Machine-learning estimates (not calculations)

* AlGaTe [Cm], Ga and Te on each other's sites, charge: 0: ML-r2SCAN+rVV10 total energy change on exchanging the positions of two nearby atoms 1.01 eV
* Ra₂Ti₄O₉F₂ [C2/m], silicon dopant on an oxygen site (Si_O): ML-r2SCAN with HSE06 band edges (remark: further charges may be stable) (+/0) defect level above the top of the valence band 3.43 eV
* rubidium strontium lead sulfide (Rb₂SrPb₂S₄) [C2/m]: ML-r2SCAN+rVV10 electron effective mass m* 0.44 m0
* Fm-3m Al(100) on Pnma CaSnO3(001): ML-r2SCAN+rVV10 with HSE06 band edges (remark: this method failed a lab check) φ_Bn 0.05 eV